ML-r²SCAN predicts that C8 Hf2 Sb1 Tl1 Zr7 in R3m has an interband ε2 (5 eV) of 9.9.
ML-r2SCAN+rVV10 predicts that In3SbTe6Pb4 in Pm has an interband ε2 (5 eV) of 5.58.
ML-r²SCAN predicts that Ni1 Re1 Rh2 in C2/m has an interband ε2 (5 eV) of 8.17.
ML-r²SCAN predicts that Pd6 Sb1 Y1 in P4/mmm has an interband ε2 (5 eV) of 8.14.
ML-r²SCAN gives Ag1 Au6 Sc2 Sr1 in R3m an interband ε2 (5 eV) of 6.77.
ML-r²SCAN predicts that Er1 Mg4 Zn5 in P4/mmm has an interband ε2 (5 eV) of 2.76.
ML-r²SCAN gives Cr3 Ir5 Mn2 Pd4 Ti6 in P4/mmm an interband ε2 (5 eV) of 10.8.
ML-r²SCAN gives Ir2Ni8Ge in C2/m an interband ε2 (5 eV) of 6.62.
ML-r²SCAN predicts that Gd2AgAl2 in I4/mmm has an interband ε2 (5 eV) of 7.38.
ML-r²SCAN gives Ir1 Zr8 in I4/mmm an interband ε2 (5 eV) of 9.4.
ML-r²SCAN predicts that Al1 La2 Si3 in Imm2 has an interband ε2 (5 eV) of 8.9.
ML-r2SCAN+rVV10 gives Bi1 La1 Si1 in Cm an interband ε2 (5 eV) of 9.1.